ML estimates for possibly hypothetical materials.

We ran ML-DFT-r2SCAN on rhombohedral Ca₂Rh₁₇ (#166) and found that its figure of merit ρλ along the optimal transport axis is 8.7 ×10⁻¹⁶ Ω m².
We ran ML-DFT-r2SCAN on rhombohedral Fe₄Rh₈AlSi₃ (#166) and found that its figure of merit ρλ along the optimal transport axis is 12.1 ×10⁻¹⁶ Ω m².
We ran ML-DFT-r2SCAN on MnPdRh3Au2 (P6422) and found that its figure of merit ρλ along the optimal transport axis is 11.0 ×10⁻¹⁶ Ω m².
When Ba6Zr4AlTe2N5 (C2) is calculated with ML-DFT-r2SCAN, the figure of merit ρλ along the optimal transport axis is 40.1 ×10⁻¹⁶ Ω m².
When hexagonal La₂Mg₄Cu₃Ni₁₂B₆Ir₂ (#191) is calculated with ML-DFT-r2SCAN, the figure of merit ρλ along the optimal transport axis is 15.8 ×10⁻¹⁶ Ω m².
We ran ML-DFT-r2SCAN on trigonal Ag₃GaAl₅ (#156) and found that its figure of merit ρλ along the optimal transport axis is 10.1 ×10⁻¹⁶ Ω m².
When RhNbRuAs2 (P-31c) is calculated with ML-DFT-r2SCAN, the figure of merit ρλ along the optimal transport axis is 20.9 ×10⁻¹⁶ Ω m².
We ran ML-DFT-r2SCAN on tetragonal Pd₇InP₂S₂ (#139) and found that its figure of merit ρλ along the optimal transport axis is 13.5 ×10⁻¹⁶ Ω m².
We ran ML-DFT-r2SCAN on tetragonal tantalum diboride (#141) and found that its figure of merit ρλ along the optimal transport axis is 6.16 ×10⁻¹⁶ Ω m².
We ran ML-r2SCAN+rVV10 on Sr8IrN4 (R-3m) and found that its figure of merit ρλ along the optimal transport axis is 74 ×10⁻¹⁶ Ω m².
When orthorhombic Hf₃Mn₂NiP₆ (#60) is calculated with ML-DFT-r2SCAN, the figure of merit ρλ along the optimal transport axis is 26.6 ×10⁻¹⁶ Ω m².
We ran ML-DFT-r2SCAN on tetragonal ZrVPt (#81) and found that its figure of merit ρλ along the optimal transport axis is 21.1 ×10⁻¹⁶ Ω m².
When Mg2MoPd (P4/mmm) is calculated with ML-DFT-r2SCAN, the figure of merit ρλ along the optimal transport axis is 12.3 ×10⁻¹⁶ Ω m².
We ran ML-DFT-r2SCAN on monoclinic Mg₁₇Pt₁₁Ag (#8) and found that its figure of merit ρλ along the optimal transport axis is 16.1 ×10⁻¹⁶ Ω m².
We ran ML-DFT-r2SCAN on tetragonal HfZr₉F₂ (#123) and found that its figure of merit ρλ along the optimal transport axis is 14.9 ×10⁻¹⁶ Ω m².
We ran ML-DFT-r2SCAN on orthorhombic LaPtZn₂Sn (#44) and found that its figure of merit ρλ along the optimal transport axis is 11.4 ×10⁻¹⁶ Ω m².